Neural-network predictions for real and hypothetical materials (not simulated directly).

[ML-r2SCAN meta-GGA] titanium monosilicide/zinc telluride (001) Schottky junction: interfacial energy per unit area (γ_int) = 0.94 J/m^2
[ML-r2SCAN meta-GGA] YRh5 on GaAs(110): interfacial energy per unit area (γ_int) = -0.71 J/m^2
[ML-r2SCAN meta-GGA] calcium monosilicide/4H-SiC(0001) Schottky junction: interfacial energy per unit area (γ_int) = 1.91 J/m^2
[ML-r2SCAN meta-GGA] chromium diboride/AlGaN2(0001) Schottky junction: interfacial energy per unit area (γ_int) = 1.93 J/m^2
[ML-r2SCAN meta-GGA] VPt3/Ga2AsSb(110) Schottky junction: interfacial energy per unit area (γ_int) = 0.21 J/m^2
[ML-r2SCAN meta-GGA] tungsten carbide/aluminum antimonide (001) Schottky junction: interfacial energy per unit area (γ_int) = 2.52 J/m^2
[ML-r2SCAN meta-GGA] Sc3Si5/zinc oxide (000-1) Schottky junction: interfacial energy per unit area (γ_int) = -4.57 J/m^2
[ML-r2SCAN meta-GGA] Pd2Ge/silicon(110) Schottky junction: interfacial energy per unit area (γ_int) = 0.43 J/m^2
[ML-r2SCAN meta-GGA] Yb on InAlAs2(001): interfacial energy per unit area (γ_int) = -2.41 J/m^2
[ML-r2SCAN meta-GGA] Ba on AlP(001): interfacial energy per unit area (γ_int) = -1.09 J/m^2
[ML-r2SCAN meta-GGA] zirconium digermanide/gallium arsenide (100) Schottky junction: interfacial energy per unit area (γ_int) = 0.17 J/m^2
[ML-r2SCAN meta-GGA] YGa6/gallium nitride (10-10) Schottky junction: interfacial energy per unit area (γ_int) = 0.81 J/m^2
[ML-r2SCAN meta-GGA] WC on Ge(001): interfacial energy per unit area (γ_int) = 2.68 J/m^2
[ML-r2SCAN meta-GGA] niobium disilicide/boron phosphide (110) Schottky junction: interfacial energy per unit area (γ_int) = 2.13 J/m^2
[ML-r2SCAN meta-GGA] Zr3Cu4Si2/AlGaAs2(001) Schottky junction: interfacial energy per unit area (γ_int) = 0.37 J/m^2
[ML-r2SCAN meta-GGA] Yb3Si5 on GaAs(001): interfacial energy per unit area (γ_int) = 0.05 J/m^2
[ML-r2SCAN meta-GGA] YPd3/gallium nitride (000-1) Schottky junction: interfacial energy per unit area (γ_int) = 1.17 J/m^2
[ML-r2SCAN meta-GGA] Sc5Pb3/silicon(100) Schottky junction: interfacial energy per unit area (γ_int) = 0.16 J/m^2
[ML-r2SCAN meta-GGA] ZrRu/zinc oxide (0001) Schottky junction: interfacial energy per unit area (γ_int) = -1.57 J/m^2
[ML-r2SCAN meta-GGA] YIr2 on Ga2AsSb(001): interfacial energy per unit area (γ_int) = 0.39 J/m^2
[ML-r2SCAN meta-GGA] VPt/aluminum phosphide (110) Schottky junction: interfacial energy per unit area (γ_int) = 0.84 J/m^2
[ML-r2SCAN meta-GGA] TiGe2 on GaAs(110): interfacial energy per unit area (γ_int) = 0.98 J/m^2
[ML-r2SCAN meta-GGA] Zr3Ir/CdZnTe2(001) Schottky junction: interfacial energy per unit area (γ_int) = -0.06 J/m^2
[ML-r2SCAN meta-GGA] VPt3 on CdSe(0001): interfacial energy per unit area (γ_int) = 1.05 J/m^2
[ML-r2SCAN meta-GGA] HfPt3 on CdZnTe2(001): interfacial energy per unit area (γ_int) = 1.24 J/m^2
[ML-r2SCAN meta-GGA] trinickel boride/aluminum nitride (000-1) Schottky junction: interfacial energy per unit area (γ_int) = 2.38 J/m^2
[ML-r2SCAN meta-GGA] Hf2Ga/cadmium telluride (110) Schottky junction: interfacial energy per unit area (γ_int) = 0.54 J/m^2
[ML-r2SCAN meta-GGA] Ti2Pd/cadmium sulfide (0001) Schottky junction: interfacial energy per unit area (γ_int) = -0.70 J/m^2
[ML-r2SCAN meta-GGA] ScIn3/zinc selenide (001) Schottky junction: interfacial energy per unit area (γ_int) = -0.27 J/m^2
[ML-r2SCAN meta-GGA] titanium aluminide/aluminum arsenide (110) Schottky junction: interfacial energy per unit area (γ_int) = 0.78 J/m^2
[ML-r2SCAN meta-GGA] titanium monoantimonide/InGaAs2(110) Schottky junction: interfacial energy per unit area (γ_int) = 0.47 J/m^2
[ML-r2SCAN meta-GGA] Pt3Sn/InGaP2(001) Schottky junction: interfacial energy per unit area (γ_int) = 0.09 J/m^2